Estimated by a model fitted to DFT

ML-predicted HSE predicts that a nearest-neighbor Al_Si–F_C pair in 4H-SiC has a pairing energy (> 0 is attractive) for Fermi level at the valence band maximum of 2.13 eV.
ML-estimated HSE gives a nearest-neighbor Al_Sn–Fe_i pair in α-SnO a pairing energy (> 0 is attractive) for (Al_Sn-Fe_i)• formed from Al_Sn′ + Fe_i•• of 1.11 eV.
ML-HSE predicts that a nearest-neighbor C_i–K_i pair in hexagonal La2O3 in P-3m1 has a pairing energy (> 0 is attractive) for neutral defects of 1.98 eV.
ML-estimated HSE predicts that a nearest-neighbor Fe_Al–Mn_i pair in sapphire (Al2O3) has a pairing energy (> 0 is attractive) for (Fe_Al-Mn_i)′ formed from Fe_Al′ + Mn_i× of 0.98 eV.
ML-estimated HSE predicts that a nearest-neighbor I_N–V_Si pair in sinoite (Si2N2O) has a pairing energy (> 0 is attractive) for (I_N-V_Si)′′′′ formed from I_N× + V_Si′′′′ of 3.15 eV.
surrogate HSE gives a nearest-neighbor Ga_P–F_i pair in InP a pairing energy (> 0 is attractive) for neutral defects of 1.14 eV.
ML-predicted HSE predicts that a nearest-neighbor Cl_O–Se_O pair in C-type Sc2O3 has a pairing energy (> 0 is attractive) for (Cl_O-Se_O)• formed from Cl_O• + Se_O× of 0.33 eV.
surrogate HSE gives Hf on Zr's site next to Na on Zr's site in HfZrO4 in Pc (an ordered alloy) a pairing energy (> 0 is attractive) for (Hf_Zr-Na_Zr)• formed from Hf_Zr× + Na_Zr• of 0.1 eV.
surrogate HSE predicts that a nearest-neighbor Li_Ga–N_i pair in GaN has a pairing energy (> 0 is attractive) for (Li_Ga-N_i)× formed from Li_Ga′ + N_i• of 2.67 eV.
ML-estimated HSE predicts that a nearest-neighbor Ba_Ga–H_i pair in InGaZnO4 in P2/m (long-range-ordered alloy) has a pairing energy (> 0 is attractive) for (Ba_Ga-H_i)• formed from Ba_Ga× + H_i• of 0.53 eV.
ML-predicted HSE gives a nearest-neighbor Ge_Si–P_Si pair in α-quartz SiO2 in P3221 a pairing energy (> 0 is attractive) for (Ge_Si-P_Si)• formed from Ge_Si× + P_Si• of 0.09 eV.
surrogate HSE predicts that a nearest-neighbor Cd_Si–Zn_Hf pair in HfSiO4 in I41/amd has a pairing energy (> 0 is attractive) for Fermi level at the conduction band minimum of -1.18 eV.
ML-HSE gives a nearest-neighbor H_i–Li_i pair in m-HfO2 a pairing energy (> 0 is attractive) for Fermi level at the conduction band minimum of 0.06 eV.
estimated HSE gives Cu on O's site next to interstitial F in Cu2O in Pn-3m a pairing energy (> 0 is attractive) for neutral defects of 2.65 eV.
ML-estimated HSE predicts that a nearest-neighbor Nb_In–V_In pair in bixbyite In2O3 in Ia-3 has a pairing energy (> 0 is attractive) for (Nb_In-V_In)′ formed from Nb_In•• + V_In′′′ of 2.88 eV.
ML-predicted HSE predicts that Be on C's site next to Se on C's site in C in Fd-3m has a pairing energy (> 0 is attractive) for neutral defects of 8.11 eV.